Estimated by a model fitted to DFT

Pt3Te4(0001) [R-3m] on top of Nb4O5(101) [P4_2/nmc] was studied in ML-estimated r²SCAN+rVV10, where its work of separation equals 1.3 J/m².
Pm-3n Nb3Au(110) on P63mc AlN(11-20) was studied in ML-estimated r²SCAN+rVV10 (remark: this method failed a lab check: work of separation), where its work of separation equals 2.75 J/m².
Pm-3m NdCd(111) on Fddd TiSi2(001) was studied in ML-estimated r²SCAN+rVV10, where its work of separation equals 2.4 J/m².
Si(100) [Fd-3m] on top of SnO(001) [P4/nmm] was studied in ML-estimated r²SCAN+rVV10, where its work of separation equals 1.48 J/m².
V2GaC(0001) [P6_3/mmc] on top of NiMnSb(100) [F-43m] was studied in ML-estimated r²SCAN+rVV10, where its work of separation equals 4 J/m².
Within ML-estimated r²SCAN+rVV10, Fm-3m HfN(100) on Cmcm YGe(111) is found to have a work of separation of 1.5 J/m².
Within ML-estimated r²SCAN+rVV10, Fm-3m Ag(111) on Fm-3m Co2MnAl(111) is found to have a work of separation of 2.81 J/m².
Within ML-estimated r²SCAN+rVV10, Fm-3m Cu(111) on P4/mmm NbRu(111) is found to have a work of separation of 3.81 J/m².
TbHg(110) [Pm-3m] on top of AlB2(10-11) [P6/mmm] was studied in ML-estimated r²SCAN+rVV10, where its work of separation equals 2.37 J/m².
Al(001) on SrO-ended SrTiO3(001) (cubic perovskite structure) was studied in ML-estimated r²SCAN+rVV10 (remark: this method failed a lab check: a work of adhesion's change between two substrates), where its work of separation equals 0.91 J/m².
Within ML-estimated r²SCAN+rVV10, Ti2AlN(0001) [P6_3/mmc] on top of CaTi2O4(010) [Cmcm] is found to have a work of separation of 4.08 J/m².
HfH2(101) [I4/mmm] on top of ThNi2(10-10) [P6/mmm] was studied in ML-estimated r²SCAN+rVV10, where its work of separation equals 3.14 J/m².